formula, symmetry, functional, mean interband ε2 from 800 to 2500 nm
Pd3Ni2Hf, "Cmmm, orthorhombic", ML-DFT-r2SCAN, 37.3
Ti4CuAlC2, "P-6m2, hexagonal", ML-DFT-r2SCAN, 32.8